Estimates for ideal, clean interfaces

Task: estimate the ML-estimated r2SCAN+rVV10 result for Pm-3m YPt3(100)/I4/mcm Fe2B(001).
Answer: work of separation per unit area 4.61 J/m²

Q: What does ML-estimated r2SCAN+rVV10 give for R-3c InF3(10-14) on P63mc GaN(11-20)?
A: The work of separation per unit area is 2.03 J/m².

Q: What does ML-estimated r2SCAN+rVV10 give for Cmcm CaTi2O4(001)/P42/mnm ZnF2(100) (remark: this method failed a lab check: work of separation)?
A: The work of separation per unit area is 2.32 J/m².

Task: estimate the ML-estimated r2SCAN+rVV10 result for Pnma Ni2Ge(001) on R-3m NaLuS2(10-14) (remark: this method failed a lab check: work of separation).
Answer: work of separation per unit area 1.75 J/m²

Task: estimate the ML-estimated r2SCAN+rVV10 result for Pbca PdS2(001)/I4/mmm BaO2(001).
Answer: work of separation per unit area 0.48 J/m²

Task: estimate the ML-estimated r2SCAN+rVV10 result for Fm-3m NaF(100)/Fm-3m SrTe(100).
Answer: work of separation per unit area 0.42 J/m²

Task: estimate the ML-estimated r2SCAN+rVV10 result for P6/mmm ScB2(10-11)/Pm-3m Cu3Au(110).
Answer: work of separation per unit area 3.23 J/m²

Q: What does ML-estimated r2SCAN+rVV10 give for Ce(111) deposited on anti-CdI2-type Ta2C(01−12) (remark: this method has passed no lab check, and failed one on pairs that react)?
A: The interface separation energy is 3.33 J/m².

Task: estimate the ML-estimated r2SCAN+rVV10 result for P63/mmc Cd(0001) on Pm-3m LuMg(100).
Answer: work of separation per unit area 2.19 J/m²

Q: What does ML-estimated r2SCAN+rVV10 give for P63/mmc Co(10-10) on Fm-3m Cu(111)?
A: The work of separation per unit area is 3.66 J/m².

Q: What does ML-estimated r2SCAN+rVV10 give for P63/mmc Er(10-11)/I4/mmm Ca4Sb2O(001) (remark: this method failed a lab check: work of separation)?
A: The work of separation per unit area is 1.16 J/m².

Q: What does ML-estimated r2SCAN+rVV10 give for P63/mmc MoS2(0001)/P63/mmc Zr2N2S(0001)?
A: The work of separation per unit area is 0.38 J/m².

Task: estimate the ML-estimated r2SCAN+rVV10 result for Cmcm SrSn(010)/P-3m1 ZrSe2(0001) (remark: this method failed a lab check: work of separation).
Answer: work of separation per unit area 1.07 J/m²

Q: What does ML-estimated r2SCAN+rVV10 give for P21/m NbSe3(001) on Pm-3m FeNi3(100)?
A: The work of separation per unit area is 2.63 J/m².

Task: estimate the ML-estimated r2SCAN+rVV10 result for Fm-3m Cs2GeF6(110) on Fm-3m NaI(110).
Answer: work of separation per unit area 0.31 J/m²

Q: What does ML-estimated r2SCAN+rVV10 give for P63/mmc Hf(0001)/P63/mmc WSe2(0001) (remark: this method failed a lab check: work of separation)?
A: The work of separation per unit area is 1.86 J/m².

Q: What does ML-estimated r2SCAN+rVV10 give for P213 PdGa(110)/Im-3m W(110)?
A: The work of separation per unit area is 3.91 J/m².

Q: What does ML-estimated r2SCAN+rVV10 give for Cmcm HfGe2(010)/I4/mcm Cr5B3(101)?
A: The work of separation per unit area is 4.1 J/m².

Q: What does ML-estimated r2SCAN+rVV10 give for Fm-3m RbF(100)/P42/ncm AuBr(001)?
A: The work of separation per unit area is 0.16 J/m².

Q: What does ML-estimated r2SCAN+rVV10 give for Fm-3m Co(110)/P4/mbm V3B2(201)?
A: The work of separation per unit area is 4.71 J/m².

Task: estimate the ML-estimated r2SCAN+rVV10 result for Pnma Ni2Si(001)/P63/mmc MnSb(10-10).
Answer: work of separation per unit area 2.3 J/m²

Q: What does ML-estimated r2SCAN+rVV10 give for Pm-3m NbIr3(100)/P63/mmc TaS2(0001)?
A: The work of separation per unit area is 2.89 J/m².

Q: What does ML-estimated r2SCAN+rVV10 give for Pt3Sn(111) deposited on Al-terminated 211 MAX-type Nb2AlC(0001) (remark: this method has passed no lab check, and failed one on pairs that react)?
A: The interface separation energy is 3.96 J/m².

Task: estimate the ML-estimated r2SCAN+rVV10 result for Im-3m K(110) on P-3m1 Ti2O(01-11).
Answer: work of separation per unit area 0.62 J/m²